Estimates, from a fitted model

Na2CdGe (sodium cadmium germanide) (P6_3/mmc, No. 194) datasheet
ML-estimated melting point T_m (typ.): 840 kelvin
Tb6Ta9Al2N8 (terbium tantalum aluminum nitride) datasheet
ML-estimated melting point T_m (typ.): 2200 kelvin
K2Sn(AsSe3)2 datasheet
ML-estimated melting point T_m (typ.): 720 kelvin
Ru3Si7 (ruthenium silicide) datasheet
ML-estimated melting point T_m (typ.): 1700 kelvin